Estimates for ideal, clean interfaces

Q: What does ML-estimated r²SCAN+rVV10 give for Pm-3m FeRh(100) on an I41/amd Sn(110) substrate?
A: The work of separation is 2.81 J/m².